crystal	symmetry	functional	V/N [Å^3/atom]
HoYO$_{3}$	R-3c, #167	ML-r2SCAN	15
AcLa$_{3}$Co$_{4}$O$_{2}$	P6$_{3}$/mmc, #194	ML-r2SCAN	20
Rb$_{2}$NaVOF$_{5}$	I4mm, #107	ML-r²SCAN+U	15
La$_{3}$PtCAs	P2$_{1}$/m, #11	ML-r²SCAN+rVV10	26
MnCo3Si4	R3	ML-r2SCAN	11
Pt$_{2}$MnAl	I4/mmm, #139	ML-r2SCAN	15
Mn$_{2}$Co$_{5}$Ge$_{4}$Rh$_{5}$	I4/mmm, #139	ML-r2SCAN	13
RbZrF5	Pbcm	ML-r2SCAN	15